Compound & Symmetry & Theory & Smallest vertical gap relative to the band gap Eg, both from DD-r2SCANH [eV] \\
\hline
Cu3Nb4O12F2 & P-1 & ML-DD-r2SCANH with spin-orbit coupling & 0.04 \\
BeCdS2 & Cmc21 & ML-DD-r2SCANH with spin-orbit coupling & 0.00 \\
Y5AgTe8 & I-4 & ML-DD-r2SCANH & 0.08 \\
BaAsSe2F & P-1 & ML-DD-r2SCANH with spin-orbit coupling & 0.07 \\